| compound | space group | functional | remark | result |
|---|---|---|---|---|
| C12H8InN10 | No. 14 | ML-r2SCAN+rVV10 | - | energy of formation 0.1 eV per atom |
| Cs4SnSe4 | No. 205 | ML-r2SCAN+rVV10 | - | static permittivity 8 |
| Au3Mo on amorphous HfO2 | - | ML-r2SCAN | a learned potential made the glass | unrelaxed work of separation 0.9 J/m² |
| amorphous SiO2/HfO2 with a mixed-oxide dipole layer (75% Be, 25% Cs) | - | ML-r2SCAN | a learned potential made the glass; this method failed a lab check; the HfO2 is largely crystalline | threshold shift -0.55 V |